Estimated by a model fitted to DFT

crystal & theory & remark & work of separation [J/m²] \\
\hline
SiTe$_2$ (01$\bar{1}$1) [P$\bar{3}$m1] on a RuO$_2$ (110) [P4$_2$/mnm] substrate & surrogate r2SCAN+rVV10 & - & 1.38 \\
Pd$_2$B (010) [Pnnm] on a RuO$_2$ (100) [P4$_2$/mnm] substrate & surrogate r2SCAN+rVV10 & - & 3.52 \\
GaGeTe (0001) [R$\bar{3}$m] on a BaSiF$_6$ (11$\bar{2}$0) [R$\bar{3}$m] substrate & surrogate r2SCAN+rVV10 & - & 0.2 \\
Nd$_2$O$_2$Se (0001) [P$\bar{3}$m1] on a Pr$_2$O$_2$S (0001) [P$\bar{3}$m1] substrate & surrogate r2SCAN+rVV10 & - & 2.03 \\
LaTe (100) [Fm$\bar{3}$m] on a CrB (010) [Cmcm] substrate & surrogate r2SCAN+rVV10 & - & 2.25 \\
ZrNi$_3$ (0001) [P6$_3$/mmc] on a ZrRu (111) [Pm$\bar{3}$m] substrate & surrogate r2SCAN+rVV10 & - & 4.05 \\
Ca (111) [Fm$\bar{3}$m] on a Sr$_3$SnO (110) [Pm$\bar{3}$m] substrate & surrogate r2SCAN+rVV10 & - & 0.66 \\
Ti (0001) [P6$_3$/mmc] on a CuTe (001) [Pmmn] substrate & surrogate r2SCAN+rVV10 & - & 2.1 \\
Fm-3m LiF(100) on R-3m AgInO2(01-12) & surrogate r2SCAN+rVV10 & - & 0.57 \\
Sr (111) on top of CaTiO$_3$ (100) (orthorhombic perovskite structure) & surrogate r2SCAN+rVV10 & this method failed a lab check: a work of adhesion's change between two substrates & 1.17 \\
Si$_3$Ge (112) [P$\bar{4}$m2] [diamond structure (110)] on a SnTe (110) [Fm$\bar{3}$m] substrate & surrogate r2SCAN+rVV10 & - & 1.06 \\
CuI (10$\bar{1}$0) [P6$_3$mc] on a Cu$_2$ZnSiS$_4$ (010) [Pmn2$_1$] substrate & surrogate r2SCAN+rVV10 & - & 0.25 \\
Nb$_3$B$_2$ (111) [P4/mbm] on an Ir$_2$P (111) [Fm$\bar{3}$m] substrate & surrogate r2SCAN+rVV10 & - & 4.48 \\
BaAg$_5$ (11$\bar{2}$1) [P6/mmm] on a ZnSnF$_6$ (11$\bar{2}$0) [R$\bar{3}$] substrate & surrogate r2SCAN+rVV10 & this method failed a lab check: work of separation & 1 \\
Si (110) [Fd$\bar{3}$m] on a MgBr$_2$ (0001) [P$\bar{3}$m1] substrate & surrogate r2SCAN+rVV10 & - & 0.18 \\
Na (100) [Im$\bar{3}$m] on a Ca$_2$Si (100) [Pnma] substrate & surrogate r2SCAN+rVV10 & this method failed a lab check: work of separation & 0.65 \\
CaTiO$_3$ (001) [Pnma] on a LaAlO$_3$ (11$\bar{2}$0) [R$\bar{3}$c] substrate & surrogate r2SCAN+rVV10 & - & 3.41 \\
P63/mmc Ho(0001) on Cmce KO(110) & surrogate r2SCAN+rVV10 & this method failed a lab check: work of separation & 2.88 \\
Pt$_2$Ge (11$\bar{2}$1) [P$\bar{6}$2m] on a CaPdF$_6$ (01$\bar{1}$2) [R$\bar{3}$] substrate & surrogate r2SCAN+rVV10 & this method failed a lab check: work of separation & 0.86 \\
BAs (111)A [F$\bar{4}$3m] on a CaH$_2$ (001) [Pnma] substrate & surrogate r2SCAN+rVV10 & - & 2.09 \\
YPt$_3$ (100) [Pm$\bar{3}$m] on a Sc$_2$Te$_3$ (001) [Fddd] substrate & surrogate r2SCAN+rVV10 & this method failed a lab check: work of separation & 1.86 \\
Pd (111) on top of TiC (001) (rock salt structure) & surrogate r2SCAN+rVV10 & this method has passed no lab check, and failed one on pairs that react & 3.02 \\
TiSe (10$\bar{1}$0) [P6$_3$/mmc] on a TiSi (210) [Pnma] substrate & surrogate r2SCAN+rVV10 & - & 1.47 \\
P63/mmc NbSe2(0001) on Fm-3m VN(100) & surrogate r2SCAN+rVV10 & - & 1.32 \\